Estimates from a network trained on simulations (not simulated directly).

[ML-r²SCAN] PbMnO3 (lead manganite) [P21/m] (remark: without LO-TO splitting): highest Γ-point phonon frequency = 655 cm⁻¹
[ML-r²SCAN] ZnSeF6 [R-3] (remark: without LO-TO splitting): highest Γ-point phonon frequency = 559 cm⁻¹